Estimated by a model fitted to DFT

We ran ML-predicted r²SCAN+rVV10 on a film of Tl(0001) on Al-ended Ti$_{2}$AlN(0001) (remark: this method has passed no lab check, and failed one on pairs that react) and found that its interfacial work of separation is 1.19 J m-2.

When P6/mmm ZrB2(0001) on Pnma LaRhO3(110) is calculated with ML-predicted r²SCAN+rVV10 (remark: this method failed a lab check: work of separation), the interfacial work of separation is 4.65 J m-2.

We ran ML-predicted r²SCAN+rVV10 on P4/mmm BaNb7O9(001) on F-43m GaSb(100) (remark: this method failed a lab check: work of separation) and found that its interfacial work of separation is 1.12 J m-2.

We ran ML-predicted r²SCAN+rVV10 on Im-3m K(111) on P63/mmc Sr(0001) and found that its interfacial work of separation is 0.43 J m-2.

We ran ML-predicted r²SCAN+rVV10 on the tetragonal Nb$_{4}$O$_{5}$(201)/orthorhombic Hf$_{3}$AlN(001) interface and found that its interfacial work of separation is 2.98 J m-2.

We ran ML-predicted r²SCAN+rVV10 on a film of Sb(0001) on ZnWO$_{4}$(010) (remark: this method failed a lab check: a work of adhesion's change between two substrates) and found that its interfacial work of separation is 0.3 J m-2.

When Pm-3m TiIr3(100) on I4/mcm Hf2Si(211) is calculated with ML-predicted r²SCAN+rVV10, the interfacial work of separation is 5.65 J m-2.

We ran ML-predicted r²SCAN+rVV10 on the orthorhombic Ru$_{2}$Si(100)/TiSi$_{2}$(010) [Cmcm] interface and found that its interfacial work of separation is 5.19 J m-2.

We ran ML-predicted r²SCAN+rVV10 on the NaCl-type KH(100)/trigonal Nd$_{2}$O$_{2}$S(0001) interface and found that its interfacial work of separation is 0.4 J m-2.

We ran ML-predicted r²SCAN+rVV10 on the B2 YbIn(110)/half-Heusler YPtSb(110) interface (remark: this method failed a lab check: work of separation) and found that its interfacial work of separation is 1.99 J m-2.

When the tetragonal NbTe$_{4}$(100)/cubic Ir(111) interface is calculated with ML-predicted r²SCAN+rVV10, the interfacial work of separation is 1.68 J m-2.

We ran ML-predicted r²SCAN+rVV10 on the orthorhombic Fe$_{3}$C(010)/hexagonal PtSn(10$\bar{1}$0) interface and found that its interfacial work of separation is 3.07 J m-2.

We ran ML-predicted r²SCAN+rVV10 on the 1T-PtTe$_{2}$(0001)/SiO$_{2}$(001) [I$\bar{4}$2d] interface (remark: this method failed a lab check: work of separation) and found that its interfacial work of separation is 0.58 J m-2.

We ran ML-predicted r²SCAN+rVV10 on P21/c MoO2(100) on P63mc BeO(0001)B (remark: this method failed a lab check: work of separation) and found that its interfacial work of separation is 1.31 J m-2.

When the tetragonal Sn(110)/tetragonal TiAl$_{3}$(101) interface is calculated with ML-predicted r²SCAN+rVV10, the interfacial work of separation is 2.26 J m-2.

When the MAX-phase Zr$_{2}$InN(0001)/cubic PtAl(110) interface is calculated with ML-predicted r²SCAN+rVV10, the interfacial work of separation is 3.99 J m-2.

When the orthorhombic AuSn$_{4}$(001)/TaN(11$\bar{2}$0) [P$\bar{6}$m2] interface is calculated with ML-predicted r²SCAN+rVV10, the interfacial work of separation is 2.13 J m-2.

We ran ML-predicted r²SCAN+rVV10 on the monoclinic Cu$_{6}$Sn$_{5}$(100)/cubic CoAl(110) interface and found that its interfacial work of separation is 2.52 J m-2.

When the D019 Ti$_{3}$Al(0001)/CrSi2-type NbGe$_{2}$(0001) interface is calculated with ML-predicted r²SCAN+rVV10, the interfacial work of separation is 4.47 J m-2.

We ran ML-predicted r²SCAN+rVV10 on Im-3m Na(100) on Pm-3m Ti3InN(100) and found that its interfacial work of separation is 0.86 J m-2.

We ran ML-predicted r²SCAN+rVV10 on the tetragonal TiGa$_{3}$(101)/t-HfO$_{2}$(101) interface (remark: this method failed a lab check: work of separation) and found that its interfacial work of separation is 0.99 J m-2.

We ran ML-predicted r²SCAN+rVV10 on a film of Pb(111) on Ru-ended RuSi(111) (remark: this method has passed no lab check, and failed one on pairs that react) and found that its interfacial work of separation is 2.02 J m-2.

When Pnma GaO2H(100) on Fm-3m CdO(100) is calculated with ML-predicted r²SCAN+rVV10, the interfacial work of separation is 0.65 J m-2.

When the marcasite-type NiSb$_{2}$(101)/cubic Ge(100) interface is calculated with ML-predicted r²SCAN+rVV10 (remark: this method failed a lab check: work of separation), the interfacial work of separation is 1.37 J m-2.